Estimates only: a machine-learned model predicted what each named method would give, and no value below is a calculation or measurement. Some random noise has been added.

Using surrogate HSE06, we find that the pair binding strength (energy by which the neutral pair lies below its separate neutral constituents) for interstitial Ta in the first coordination shell of Fe at an interstitial site in Al2O3 (R-3c) is 0.06 eV.
Going by surrogate HSE06, the pair binding energy (energy of the isolated neutral defects minus that of the neutral pair) for a complex of a single H interstitial and interstitial Ta at nearest-neighbour separation in SnO (P4/nmm) should be about 1.5 eV.
The surrogate HSE06 value of the binding energy (neutral pair relative to its separate neutral parts, positive if bound) for the first-neighbour pair formed by B on the Ga sublattice and the Pt-on-Ga substitution in GaSb (F-43m) is about 0.03 eV.
Checked the surrogate HSE06 binding energy (cost of moving the two defects far apart, all species neutral) for Ag at an interstitial site adjacent to a single Y atom replacing Si in Si3N4 (P63/m) and got about 4.1 eV.
Turning to the nearest-neighbour pair of Si substituting for S and substitutional Bi on the S site in monolayer MoS2, the surrogate HSE06 pair dissociation energy (energy needed to split the neutral pair into isolated neutral defects) amounts to about 0.8 eV.
Within the surrogate HSE06 approximation, the binding energy (neutral pair relative to its separate neutral parts, positive if bound) for a single Ni atom replacing Zn immediately neighbouring a vacant S site in zinc-blende ZnS takes the value about 1.3 eV.
Surrogate HSE06 pair binding energy (energy of the isolated neutral defects minus that of the neutral pair) for N at a site normally held by O directly beside O at an interstitial site in Y2O3 (Ia-3): 1.5 eV.
For reference, the surrogate HSE06 binding energy (separated minus paired, all defects neutral) for one Mo atom adsorbed on the sheet adjacent to the Zn adatom in monolayer MoS2 is 1.74 eV.
Checked the surrogate HSE06 pairwise binding energy for Pd on the Zn sublattice in the first coordination shell of Se on the S sublattice in zinc-blende ZnS (remark: all defects neutral) and got 0.8 eV.
The surrogate HSE06 number for the defect-pair binding energy of MgO (Fm-3m) containing an empty O lattice site and an extra Ni atom between lattice sites as nearest neighbours (remark: all defects neutral) is about 4.9 eV.
The table lists the surrogate HSE06 binding energy for the nearest-neighbour pair of the Ga monovacancy and the Pd_Ga substitutional defect in GaN (remark: all defects neutral) as 0.7 eV.
For a single Cd atom replacing Si paired with the Ru_N substitutional defect at nearest-neighbour distance in Si2N2O (Cmc21), we find the surrogate HSE06 complex binding energy (sum of the two neutral formation energies minus that of the neutral pair) to be 2.9 eV.
Next is the Mn-on-Zr substitution with an interstitial Cr atom as its nearest neighbour in HfZrO4 (remark: all defects neutral), where surrogate HSE06 puts the pairwise binding energy at about 7.0 eV.
